Compound & Symmetry & System & Functional & Percentage contribution of four-phonon processes to the scattering of heat-carrying phonons \\
\hline
AuKTeS$_{3}$ & P2$_{1}$/m & for T = 300 K & ML-r2SCAN meta-GGA & 13 \\